LaAcO2Se (P3m1) by ML-r2SCAN => electronic dielectric permittivity εel (r2SCAN meta-GGA) 5.03
Be4BO4N (Cmc21) by ML-r2SCAN => ion-clamped dielectric constant 3.23
Zn3(BO3)2 (R3c) by ML-r2SCAN => electronic dielectric permittivity εel (r2SCAN meta-GGA) 2.99
Co4B6O15 (R3) by ML-HSE06 => ion-clamped dielectric constant 4.15
Li2TiGeO5 (P-62m) by ML-r2SCAN => ion-clamped dielectric constant 3.83
Na3Tl3SnO8 (Cc) by ML-r2SCAN => ion-clamped dielectric constant 4.62
Sr2Li2AlInP4 (P-1) by ML-r2SCAN => electronic dielectric permittivity εel (r2SCAN meta-GGA) 7.58
Gd5Sc3Ti3Bi2O21 (Cm) by ML-HSE06 => ion-clamped dielectric constant 4.77
Ca4As6O19 (I23) by ML-r2SCAN => electronic dielectric permittivity εel (r2SCAN meta-GGA) 3.41
ordered MgSe0.8S0.2 (P63mc) by ML-r2SCAN and r2SCAN+rVV10 => ion-clamped dielectric constant 4.15
Ce6S3Br8Cl4 (P-1) by ML-HSE06 => ion-clamped dielectric constant 4.10
GeV2O6 (P-1) by ML-r2SCAN+U and HSE06 => ion-clamped dielectric constant 5.19
Sr2HfSiO6 (Fm-3m) by ML-r2SCAN => ion-clamped dielectric constant 3.92
SiOSe (P21/c) by ML-HSE06 => ion-clamped dielectric constant 3.49
KRb2Be6(BO3)5 (C2) by ML-HSE06 => ion-clamped dielectric constant 2.34
Si6O7Cl10 (P21/m) by ML-r2SCAN => electronic dielectric permittivity εel (r2SCAN meta-GGA) 2.29